* ScPd6Sb2 (C2/m): ML-DFT-r2SCAN predicted band gap Eg 0.0 eV
* Cu3Au(111) on ZnAl2O4(001) (spinel structure): ML-r²SCAN+rVV10 with HSE06 band edges n-SBH 2.7 eV
* BaGa2Si2O8 (C2/c), Si vacancy: ML-DFT-HSE06 (remark: further charges may be stable) charge-state transition level (+/0) referenced to the VBM 2.3 eV
* K2PdI6 (Amm2): ML-r²SCAN+rVV10 electron band mass 0.3 mₑ
* KLiTe (P4/nmm), 300 K: ML-r²SCAN+rVV10 isotope-pure lattice thermal conductivity (LTC) 3.0 W/m-K
* Ti2Mn2Ni9GeO18 (Cmmm), Mn and Ti on each other's sites, charge: 0: ML-r²SCAN+U site-exchange energy for two neighboring atoms 0.3 eV
* BaPb9W10O40 (I-4), Nb incorporated on the W sublattice: ML-r²SCAN with HSE06 band edges (remark: further charges may be stable) charge-state transition level (+/0) referenced to the VBM 0.7 eV
* Ca7ZrN6 (Pbcn): ML-DFT-r2SCAN low-frequency dielectric constant 17